crystal  space group  method  interband ε2 (3 eV)
Al4 Ni1 Pt2  R-3m, no. 166  ML-DFT-r2SCAN  8.2
Bi3 Ga1 La1  Pmn21, no. 31  ML-r²SCAN+rVV10  17.0
La1 Sc5  Cmmm, no. 65  ML-DFT-r2SCAN  9.5
La4AsTe3  I4/mmm  ML-r²SCAN+rVV10  4.52
Ga1 Mg4 Sn3 Sr2  P-4m2, no. 115  ML-DFT-r2SCAN  19.8
As3 O1 Te3 Y8  R-3m, no. 166  ML-r²SCAN+rVV10  6.61
BaGa2Ge2  I4/mmm  ML-DFT-r2SCAN  19.1
Ni3 Pd3 Rh7 Zn6 Zr3  P4mm, no. 99  ML-DFT-r2SCAN  17.0
YGaCu9Pt  C2  ML-DFT-r2SCAN  10.6
Ca4 Ce1 Sc2 V1  Fm-3m, no. 225  ML-DFT-r2SCAN  6.06
In3 Rh1 Y4  P4/mmm, no. 123  ML-DFT-r2SCAN  13.1
Sb2 Si3 Zn1  Fmmm, no. 69  ML-DFT-r2SCAN  19.1
Ag3 Ba4 Ga8 Ni1 Si4  Pm, no. 6  ML-DFT-r2SCAN  14.9
BaCuSe2S4  I-42m  ML-DFT-r2SCAN  3.61
Ag1 La2 Si4 Sn3  P-4m2, no. 115  ML-DFT-r2SCAN  17.0
Ba2 K3 N4  Ibam, no. 72  ML-DFT-r2SCAN  1.61
Co4 Mg2 Pd5  Fmmm, no. 69  ML-DFT-r2SCAN  11.1
Co4Pd2Rh2N  C2  ML-DFT-r2SCAN  15.4
Pt7Zn3  C2/m  ML-DFT-r2SCAN  13.0
Ca1 Ni1 Rh1 Si2  P41, no. 76  ML-DFT-r2SCAN  9.7
Fe1 Zn6  C2/m, no. 12  ML-DFT-r2SCAN  22.1
Al2 Au1 In5 Y4  P4mm, no. 99  ML-DFT-r2SCAN  15.5
Sr3Zn2Ga3  Cmcm  ML-DFT-r2SCAN  10.4
La1 Ni2 Sb2  C2/m, no. 12  ML-DFT-r2SCAN  10.2
Fe3 Sc2  I4/mmm, no. 139  ML-DFT-r2SCAN  13.7
Ga5 Mo1  P321, no. 150  ML-DFT-r2SCAN  28.8
Ca14AlZnGa7B8  Pmmm  ML-DFT-r2SCAN  7.8
Ca6Sn2ON  Fm-3m  ML-DFT-r2SCAN  8.9
Ag1 Ba2 Ir1 N1  P21/m, no. 11  ML-r²SCAN+rVV10  7.43
Ag1 Bi1 La1 Pd1  F-43m, no. 216  ML-DFT-r2SCAN  13.0
In1 Ru1 Sb2  P4/nmm, no. 129  ML-DFT-r2SCAN  15.9
Hf3 Nd2 Np3 S12  P-42m, no. 111  ML-r²SCAN+rVV10  4.15